Properties predicted by machine learning for possibly hypothetical materials (not calculations)

ML-HSE run on tetragonal N₅Sr₂U₂ in I4/mcm, tetragonal finished: estimated energy band gap = 1.8 eV
ML-HSE run on orthorhombic BrNdO in Pmmn, orthorhombic (remark: 4f levels left out) finished: estimated energy band gap = 5.6 eV